Within ML-r2SCAN+rVV10, amorphous Zr67W27Si6 oxide (remark: a learned potential made the glass) is found to have a density of 5.57 g/cm³.
a-Ge40Te18Se42 was studied in ML-r2SCAN+rVV10 (remark: a learned potential made the glass), where its ΔEf equals -0.09 eV atom⁻¹.
Within ML-r2SCAN, La5Al9Cr6Ga5 [Pnma] is found to have a predicted band gap of 0.00 eV.
Within ML-r2SCAN+rVV10, a Cu3Au(111)/rutile-structured tin dioxide (110) stack (remark: this method failed a lab check) is found to have a work of separation of 1.48 J/m2.
CeGeTe3 [P-31m] was studied in ML-r2SCAN+rVV10, where its direction-averaged phonon thermal conductivity of the isotopically pure crystal at 300 K from the Boltzmann transport equation with r2SCAN equals 2.55 W/m-K.
Within ML-HSE06, a substitutional N impurity at the Se site in thorium selenide Th2Se5 [Pbcn] (remark: further charges may be stable) is found to have a (-1/0) acceptor level above the valence band of 0.00 eV.
Within ML-r2SCAN, the (021) Sn3Ag6Zn3Te4S8 surface [Pm] is found to have a DFT-r2SCAN adsorption energy of atomic oxygen of 1.39 eV.
Li2Y5In9 intermetallic [C2] was studied in ML-r2SCAN, where its plasma frequency equals 2.67 eV.
Within ML-r2SCAN+rVV10, a CuAu(101)/rock salt-structured titanium carbide (001) stack (remark: this method failed a lab check) is found to have a work of separation of 2.13 J/m2.
LaCu4Al6 [P-6m2] was studied in ML-r2SCAN, where its ρ(300 K) equals 13.6 uOhm cm.
A native Ba interstitial in barium silver arsenide BaAgAs [P6_3/mmc] was studied in ML-r2SCAN with HSE06 band edges (remark: further charges may be stable), where its (0/+1) donor level above the valence band equals 0.52 eV.
Within ML-HSE06, a substitutional Sb impurity at the Ge site in KGeNbO5 [Pnma] (remark: further charges may be stable) is found to have a (0/+1) donor level above the valence band of 3.96 eV.
a germanium/Zn0.375Cd0.625S heterostructure (substrate: Ge(110)) was studied in ML-HSE06+SOC (remark: this method failed a lab check), where its CBM of Zn0.375Cd0.625S relative to Ge equals -0.30 eV.
Within ML-r2SCAN, a-Ge45P15Se40 (remark: a learned potential made the glass) is found to have a static relative permittivity εr of 19.8.
Within ML-r2SCAN+rVV10, lanthanum indate (110) with a niobium monoboride (010) overlayer (remark: this method failed a lab check) is found to have a work of separation of 2.95 J/m2.
Within ML-r2SCAN+rVV10, cubic tantalum nitride (100) with a terbium(0001) overlayer (remark: this method failed a lab check) is found to have a work of separation of 2.96 J/m2.
Within ML-r2SCAN+rVV10, tungsten disulfide (0001) with a TiAlN2(110) [rock salt (100)] overlayer (remark: this method failed a lab check) is found to have a work of separation of 0.79 J/m2.
Within ML-r2SCAN, a-SiO2/a-HfO2 (oxide layer: 50% Ba + 50% Rb) (remark: a learned potential made the glass; this method failed a lab check; the HfO2 is largely crystalline) is found to have a Vth shift of -1.798 V.
Within ML-r2SCAN, the (11-26) face of radium hafnium nitride RaHfN2 [R-3m] is found to have a surface energy per unit area of 0.56 J/m2.
Within ML-r2SCAN with HSE06 band edges, C on O's site in AcOAt [P4/nmm] (in the growth that favours it most) (remark: further charges may be stable) is found to have a ΔHf (EF = E_VBM + Eg/2) of 3.24 eV.
the titanium niobium molybdenum carbide TiNb6Mo7C11 [R-3] was studied in ML-r2SCAN, where its ρ(300 K) equals 89 uOhm cm.
The (10-10) face of gallium nitride GaN [P6_3mc] was studied in ML-RPBE, where its ΔE_O (RPBE) equals 2.05 eV.
amorphous Sb59Te41 was studied in ML-r2SCAN+D3 (remark: a learned potential made the glass), where its predicted gap without tail states equals 0.91 eV.
A substitutional Si impurity at the In site in indium vanadium oxide InVO4 [P2/c] (at the chemical potential limit most favorable to the defect) was studied in ML-r2SCAN with HSE06 band edges (remark: further charges may be stable), where its ΔHf (EF = E_VBM + Eg/2) equals 0.16 eV.
amorphous Si55B45 was studied in ML-r2SCAN (remark: a learned potential made the glass; the modulus is about 15% above a fully relaxed glass's), where its modulus of elasticity in tension equals 120 GPa.
Within ML-HSE06, BiAg2Ni7TeF5 [P-1] is found to have a predicted band gap of 0.00 eV.
InAs/In0.25Al0.75Sb on In0.125Al0.875Sb(001) was studied in ML-HSE06+SOC (remark: this method failed a lab check), where its VBM of InAs relative to In0.25Al0.75Sb equals -0.20 eV.
A substitutional Co impurity at the Hg site in HgCuCsGeS4 [C2/m] was studied in ML-HSE06 (remark: further charges may be stable), where its (-1/0) acceptor level above the valence band equals 1.95 eV.
the barium cadmium gallium fluoride BaCdGaF7 [C2/c] was studied in ML-r2SCAN, where its hole effective mass equals 13.7 m₀.
Within ML-r2SCAN, B and Li on each other's sites in NaLi2BO3 [Pmmn] (charge: 0) is found to have a swap energy ΔE_swap for two nearby atoms of 3.04 eV.
The (11-22) face of barium aluminum sulfide Ba3Al4S2 [P3m1] was studied in ML-r2SCAN, where its surface energy per unit area equals 0.61 J/m2.
Within ML-r2SCAN+U and HSE06, Na2FeAgS3O12 [R-3] is found to have an optical dielectric constant of 2.84.